RT ML-estimated forbidden gap of KYSiS4: 3.6 electronvolts
RT ML-estimated forbidden gap of Tl2MoBr5.6F0.4: 1.6 electronvolts
RT ML-estimated forbidden gap of BrSbTe: 1.4 electronvolts
RT ML-estimated forbidden gap of HfTeH2O6 [R3]: 3.6 electronvolts
RT ML-estimated forbidden gap of Tl3NdS3: 1.4 electronvolts
RT ML-estimated forbidden gap of Mg2ZnCu2(SeO)2: 2.6 electronvolts
RT ML-estimated forbidden gap of CeTa3Ag2O10: 2.6 electronvolts
RT ML-estimated forbidden gap of Na2ZnSn2Se6: 1.9 electronvolts
RT ML-estimated forbidden gap of Na4.85K0.15AgSi2S7 [C2/c]: 3.3 electronvolts
RT ML-estimated forbidden gap of Li0.7Ag0.3InSe2: 1.7 electronvolts
RT ML-estimated forbidden gap of CsTa3Te2O12: 3.5 electronvolts
RT ML-estimated forbidden gap of CaFYSe2: 2.0 electronvolts
RT ML-estimated forbidden gap of Cu3B0.8Sb0.2Se3: 1.0 electronvolts
RT ML-estimated forbidden gap of CsSbP2S6: 2.7 electronvolts
RT ML-estimated forbidden gap of Na2TeWO6: 4.3 electronvolts
RT ML-estimated forbidden gap of BaLa2MnO6: 1.2 electronvolts